Machine-learning estimates for possibly hypothetical materials (not simulated directly)

When hoernesite (Mg3(AsO4)2·8H2O) is calculated with ML-HSE06, the estimated electronic band gap is 6.24 eV.
When Al31IrO48 in P63mc, hexagonal is calculated with ML-HSE06, the estimated electronic band gap is 4.52 eV.
When CsNbBi12Ir3O26 in I222, orthorhombic is calculated with ML-HSE06, the estimated electronic band gap is 0.30 eV.
We ran ML-HSE06 on Mg6BiSbN2 in Fm-3m, cubic and found that its estimated electronic band gap is 1.19 eV.
We ran ML-HSE06 on Ba6Cr2SnSe12 in Imm2 and found that its estimated electronic band gap is 0.23 eV.
We ran ML-HSE06 on K2Ca3Fe8Ge8 in I4/mmm, tetragonal and found that its estimated electronic band gap is 0.00 eV.
When Ag8Zn3Sc4ZrF28 in P1, triclinic is calculated with ML-HSE06, the estimated electronic band gap is 2.82 eV.
We ran ML-HSE06 on AgNi2F6 in P42/mnm, tetragonal and found that its estimated electronic band gap is 1.95 eV.
When Sc2PtB3C3Ag in R3, rhombohedral is calculated with ML-HSE06, the estimated electronic band gap is 0.00 eV.
When LaCoGeSi2 in I4mm is calculated with ML-HSE06, the estimated electronic band gap is 0.00 eV.
We ran ML-GW (G₀W₀@r2SCAN) on SbNd2Ir2H12Te in C2/m, monoclinic (remark: 4f levels left out) and found that its estimated electronic band gap is 1.34 eV.
We ran ML-DD-r2SCANH with spin-orbit coupling on BaCa2Sc6O12 in P-3, trigonal and found that its estimated electronic band gap is 6.06 eV.
When Ca5ZnSe4S2O8 in P-1 is calculated with ML-evGW0, the estimated electronic band gap is 4.01 eV.
We ran ML-HSE06 on Zr5Zn3Co6W3O21 in P3, trigonal and found that its estimated electronic band gap is 1.40 eV.
We ran ML-HSE06 on NaGdIn2Br6 in C2 and found that its estimated electronic band gap is 3.63 eV.
We ran ML-HSE06+D3 on In2GaAsSe3 in P3m1, trigonal and found that its estimated electronic band gap is 0.98 eV.